Formula & Symmetry & System & Theory & Result \\
\hline
YTa$_5$N$_2$O$_{11}$ & C222, no. 21 & Ta diffusing interstitially, ion charge: 2, path: the easiest & ML-r2SCAN on a learned potential's paths & E$_{mig}$ 2.14 eV \\
ordered Sr$_3$Hf$_{1.5}$Ti$_{0.5}$PbO$_6$ & P4, no. 75 & - & ML-r2SCAN+rVV10 & ΔE$_f$ -2.98 eV/atom \\